Estimated by a model fitted to DFT

NdMg2 (110) deposited on Ba2HfS4 (110) by ML-r2SCAN+rVV10 (remark: this method failed a lab check: work of separation) -> work of separation W_sep 1.25 J/m²
Mg2Si (110) deposited on SiC (100) [F-43m] by ML-r2SCAN+rVV10 -> work of separation W_sep 3.28 J/m²
BaAg5 (10-10) deposited on Ca4P2O (001) by ML-r2SCAN+rVV10 (remark: this method failed a lab check: work of separation) -> work of separation W_sep 1.06 J/m²
Pa (101) deposited on MgNb2O6 (110) by ML-r2SCAN+rVV10 (remark: this method failed a lab check: work of separation) -> work of separation W_sep 3.52 J/m²
P63/mmc Zr2InN(10-10) on I4/mmm Ba2HfS4(001) by ML-r2SCAN+rVV10 (remark: this method failed a lab check: work of separation) -> work of separation W_sep 0.96 J/m²
Hf (0001)/LaScO3 (010) by ML-r2SCAN+rVV10 (remark: this method failed a lab check: a work of adhesion's change between two substrates) -> work of separation W_sep 2.11 J/m²
HfSiS (001) deposited on Si2N2O (110) by ML-r2SCAN+rVV10 (remark: this method failed a lab check: work of separation) -> work of separation W_sep 1.47 J/m²
Pm-3n V3Sb(110) on P21/m ZrTe3(10-1) by ML-r2SCAN+rVV10 -> work of separation W_sep 3.55 J/m²
Hf (10-10) deposited on Ta (100) by ML-r2SCAN+rVV10 -> work of separation W_sep 4.22 J/m²
Ta2C (0001) deposited on BiOBr (001) by ML-r2SCAN+rVV10 (remark: this method failed a lab check: work of separation) -> work of separation W_sep 0.74 J/m²
W5Si3 (110) deposited on AlAsO4 (01-12) by ML-r2SCAN+rVV10 (remark: this method failed a lab check: work of separation) -> work of separation W_sep 2.4 J/m²
NbC (100) deposited on PdSi (111) by ML-r2SCAN+rVV10 -> work of separation W_sep 1.66 J/m²
Pm-3m TbMg(110) on Pm-3m HfIr3(111) by ML-r2SCAN+rVV10 -> work of separation W_sep 3.57 J/m²
Al (111)/polar orthorhombic hafnia-structured ZrO2 (210) by ML-r2SCAN+rVV10 (remark: this method failed a lab check: a work of adhesion's change between two substrates) -> work of separation W_sep 1.29 J/m²
Fd-3m YNi2(110) on R3m RbIO3(11-20) by ML-r2SCAN+rVV10 (remark: this method failed a lab check: work of separation) -> work of separation W_sep 4.35 J/m²
Pd2Si (10-10) deposited on PdCoO2 (0001) by ML-r2SCAN+rVV10 -> work of separation W_sep 4.24 J/m²
rhombohedral LaAlO3 (0001) deposited on HfSe3 (001) by ML-r2SCAN+rVV10 -> work of separation W_sep 0.3 J/m²
Fe4N (111) deposited on CoSn2 (100) by ML-r2SCAN+rVV10 -> work of separation W_sep 2.55 J/m²
InS (100) deposited on ZnSe (110) by ML-r2SCAN+rVV10 -> work of separation W_sep 0.61 J/m²
Amm2 BaTiO3(100) on F-43m AlP(110) by ML-r2SCAN+rVV10 -> work of separation W_sep 1.27 J/m²
P4/mmm Sr2Nb5O9(001) on Fm-3m PbSe(110) by ML-r2SCAN+rVV10 (remark: this method failed a lab check: work of separation) -> work of separation W_sep 0.88 J/m²
TmIn3 (100) deposited on Ti4O5 (001) by ML-r2SCAN+rVV10 -> work of separation W_sep 2.06 J/m²
In (001) deposited on V6Si5 (010) by ML-r2SCAN+rVV10 -> work of separation W_sep 2.17 J/m²
HfW2 (110) deposited on IrO2 (100) by ML-r2SCAN+rVV10 -> work of separation W_sep 5.89 J/m²